{"formula": "triclinic Am2Co(SeO4)2(TeO3)2", "sg": "P-1, #2", "xc": "ML-r2SCAN+U", "F_vib including zero-point energy at 600 K [meV atom⁻¹]": -71}
{"formula": "Na6Si2O7", "sg": "P21/c", "xc": "ML-DFT (r2SCAN)", "F_vib including zero-point energy at 600 K [meV atom⁻¹]": -47}
{"formula": "monoclinic Ag2MnGeTe2O2", "sg": "C2, #5", "xc": "ML-DFT (r2SCAN)", "F_vib including zero-point energy at 600 K [meV atom⁻¹]": -178}
{"formula": "cubic Bi2MgSe4", "sg": "Fd-3m, #227", "xc": "ML-r2SCAN+rVV10", "F_vib including zero-point energy at 600 K [meV atom⁻¹]": -216}
{"formula": "hexagonal Rb5AgP2", "sg": "P6_3/mmc, #194", "xc": "ML-r2SCAN+rVV10", "F_vib including zero-point energy at 600 K [meV atom⁻¹]": -258}
{"formula": "monoclinic strontium tetraborate (SrB4O7)", "sg": "P2_1/m, #11", "xc": "ML-r2SCAN+U", "F_vib including zero-point energy at 600 K [meV atom⁻¹]": 58}
{"formula": "AuAl5Te8", "sg": "P-42m", "xc": "ML-r2SCAN+rVV10", "F_vib including zero-point energy at 600 K [meV atom⁻¹]": -190}
{"formula": "Ni2SrUO6", "sg": "P21/c", "xc": "ML-DFT (r2SCAN)", "F_vib including zero-point energy at 600 K [meV atom⁻¹]": -73}
{"formula": "cubic Sr4Zn3Si3O13", "sg": "P-43n, #218", "xc": "ML-DFT (r2SCAN)", "F_vib including zero-point energy at 600 K [meV atom⁻¹]": -50}
{"formula": "rhombohedral Li7NbO6", "sg": "R3, #146", "xc": "ML-DFT (r2SCAN)", "F_vib including zero-point energy at 600 K [meV atom⁻¹]": -8}
{"formula": "orthorhombic CaZn(CN2)2", "sg": "Pbca, #61", "xc": "ML-DFT (r2SCAN)", "F_vib including zero-point energy at 600 K [meV atom⁻¹]": -4}
{"formula": "triclinic K4YTh2TlCd2S10", "sg": "P-1, #2", "xc": "ML-DFT (r2SCAN)", "F_vib including zero-point energy at 600 K [meV atom⁻¹]": -181}